Neural-network predictions.

K₃V₂MoO₈ [P3̄m1, trigonal] by ML-r2SCAN+U -> gap to the next-higher conduction band in the same spin channel 0.04 eV
Rb₂KCa₂H₇ [I4/mmm, tetragonal] by ML-r2SCAN -> r2SCAN band gap before spin-orbit correction 3.79 eV
Ru2AuZn6 [C2/m] by ML-r2SCAN -> transverse elastic wave velocity v_t 2.22 km s⁻¹
TlCu4Se3 [P4/mmm] by ML-r2SCAN -> atomization energy per atom with SOC 3.28 eV per atom